Within ML-r²SCAN, a neutral vacancy on the Se sublattice (V_Se) in ordered RuSe0.25S1.75 (No. 146) (Se-rich chemical potentials) is found to have a formation energy of 3.42 eV. Within ML-r2SCAN+rVV10, a neutral vacancy on the Ge sublattice (V_Ge) in GeLi2S4Si (No. 31) (Ge-rich chemical potentials) is found to have a formation energy of 2.21 eV.